crystal & symmetry & functional & mean electron effective mass [m_e] \\
\hline
Cr(MgF$_4$)$_2$ & C2/c & ML-r²SCAN+U & 16.7 \\
KSiSeS$_2$ & P$\bar{1}$ & ML-r²SCAN+rVV10 & 0.93 \\
Ag$_4$HgP$_8$ & I4$_1$/a & ML-r²SCAN & 0.31 \\
Sc4Zn12As6Se3S10 & P2221 & ML-r²SCAN+rVV10 & 0.73 \\